# Predictions of a model fitted to DFT for real and hypothetical materials

We ran ML-r2SCAN+rVV10 on Ag2 Cs3 Pd7 [I4/mmm] and found that its E_f is 0.00 eV per atom.
When MgPt6Al5 [C2/m] is calculated with ML-r²SCAN, the E_f is -1.02 eV per atom.